Estimates only: a machine-learned model predicted what each named method would give, and no value below is a calculation or measurement. Some random noise has been added.

What does ML-predicted r2SCAN give for the segregation energy per dopant atom of the O_i defect where PdGa5 meets Si(001) (remark: an idealized interface)? about -0.5 eV.
For the interfacial segregation energy for an interstitial Nb atom in the interfacial region of HfSi (FeB type)/Ge(110) (remark: an idealized interface), the ML-predicted r2SCAN value is -3.4 eV.
If ML-predicted r2SCAN is used for the O interstitial in the interfacial region of Yb3Si5 (AlB2 type with ordered vacancies)/SiGe(001) (remark: an idealized interface), the resulting interfacial segregation energy is -1.82 eV.
Note on a substitutional Al atom at the interface between Pt3Si (cementite type) and Ge(001) (remark: an idealized interface): dopant segregation energy (positive if the dopant prefers the semiconductor interior to every interface site) with ML-predicted r2SCAN is about -1.1 eV.
In ML-predicted r2SCAN, the segregation energy associated with the Hf5Si3/SiGe(110) heterointerface hosting one Cr atom in an interstitial position (remark: an idealized interface) is about -1.6 eV.
